Estimated by a model fitted to DFT

With ML-predicted r2SCAN+rVV10, we obtain for the interface between Cu (001) and Ta2Si (112) (CuAl2 type) (remark: this method has passed no lab check, and failed one on pairs that react) a separation work of 3.59 J/m². Calculations on the AuSn (0001) [P6_3/mmc]/Th (111) [Fm-3m] interface with ML-predicted r2SCAN+rVV10 yield an ideal work of separation (W_sep) of 2.94 J/m². With ML-predicted r2SCAN+rVV10, we obtain for P21/m V2O5(001) on Immm Li2PdO2(001) an ideal work of separation (W_sep) of 0.76 J/m². Calculations on P213 PtAl(110) on Fm-3m ZrC(100) with ML-predicted r2SCAN+rVV10 yield an ideal work of separation (W_sep) of 2.64 J/m².